Estimated by a model fitted to DFT

surrogate HSE06 hybrid DFT predicts that the In–Mo complex (InZn–MoZn) in wurtzite zinc monoxide has a binding energy E$_b$ for In$_{\mathrm{Zn}}^{+1}$ + Mo$_{\mathrm{Zn}}^{+1}$ -> (In$_{\mathrm{Zn}}$-Mo$_{\mathrm{Zn}}$)$^{+2}$ (energy released on pairing) of -0.41 eV.

ML-r2SCAN meta-GGA gives Sb$_{\mathrm{i}}$ migration in diamond-cubic germanium (q = 0) a migration barrier of 0.71 eV.

surrogate HSE06 hybrid DFT gives the C–Na complex (C$_{\mathrm{i}}$–Na$_{\mathrm{i}}$) in cuprite (dicopper oxide) a binding energy E$_b$ for C$_{\mathrm{i}}^{-1}$ + Na$_{\mathrm{i}}^{+1}$ -> (C$_{\mathrm{i}}$-Na$_{\mathrm{i}}$)$^{0}$ (energy released on pairing) of 1.11 eV.

ML-HSE06 hybrid DFT predicts that the Mo–Se complex (MoHf–SeO) in m-hafnium dioxide has a binding energy E$_b$ for Mo$_{\mathrm{Hf}}^{+2}$ + Se$_{\mathrm{O}}^{+6}$ -> (Mo$_{\mathrm{Hf}}$-Se$_{\mathrm{O}}$)$^{+8}$ (energy released on pairing) of -2.32 eV.

surrogate HSE06 hybrid DFT predicts that the As–I complex (AsO–IO) in alpha-quartz silicon(IV) oxide (P3$_2$21, trigonal) has a binding energy E$_b$ for As$_{\mathrm{O}}^{+1}$ + I$_{\mathrm{O}}^{+1}$ -> (As$_{\mathrm{O}}$-I$_{\mathrm{O}}$)$^{+2}$ (energy released on pairing) of 0.16 eV.

ML-predicted HSE06 hybrid DFT gives a vacancy of C next to interstitial vanadium (V, which isn't a vacancy) in 4H-SiC (P63mc) (remark: shallow levels aren't counted) a (−1/0) acceptor level above the valence band of 2.51 eV.

ML-predicted HSE06 hybrid DFT predicts that the Cl–Cl complex (ClN–ClN) in c-boron nitride (remark: shallow levels aren't counted) has a (0/+1) donor level below the conduction band of 0.76 eV.

surrogate HSE06 hybrid DFT gives Sn on Ti's site next to Y on Ti's site in anatase TiO2 (I41/amd) a binding energy E$_b$ for Sn$_{\mathrm{Ti}}^{0}$ + Y$_{\mathrm{Ti}}^{-1}$ -> (Sn$_{\mathrm{Ti}}$-Y$_{\mathrm{Ti}}$)$^{-1}$ (energy released on pairing) of -0.06 eV.

ML-predicted r2SCAN meta-GGA gives Pd$_{\mathrm{i}}$ migration in ordered zinc-blende Si$_{0.5}$Ge$_{0.5}$ (q = +1) a migration barrier of 0.32 eV.

estimated HSE06 hybrid DFT gives migration of the I$_{\mathrm{O}}$–V$_{\mathrm{O}}$ pair in corundum aluminium oxide (q = +3) a migration barrier of 2.87 eV.

estimated HSE06 hybrid DFT gives N on As's site next to Ta on Ga's site in zinc-blende GaAs (F-43m) (remark: shallow levels aren't counted) a (+1/+2) double donor level below the conduction band of 0.98 eV.

ML-predicted HSE06 hybrid DFT predicts that the La–O complex (La$_{\mathrm{Zr}}$–O$_{\mathrm{i}}$) in m-zirconium oxide (remark: shallow levels aren't counted) has a (+1/+2) double donor level above the valence band of 0.56 eV.

ML-predicted HSE06 hybrid DFT gives Zr$_{\mathrm{i}}$ migration in rutile tin(IV) oxide (q = +2) a migration barrier of 1.63 eV.

ML-HSE06 hybrid DFT predicts that S$_{\mathrm{i}}$ migration in fluorite-type calcium difluoride (q = -2) has a migration barrier of 1.14 eV.

ML-HSE06 hybrid DFT gives the N–Cu complex (N$_{\mathrm{Si}}$–Cu$_{\mathrm{i}}$) in diamond cubic elemental silicon a binding energy E$_b$ for neutral pair from neutral constituents (energy released on pairing) of 1.62 eV.

ML-predicted HSE06 hybrid DFT predicts that the Y–F complex (Y$_{\mathrm{Ga}}$–F$_{\mathrm{i}}$) in α-gallium mononitride (remark: shallow levels aren't counted) has a (0/+1) donor level above the valence band of 0.62 eV.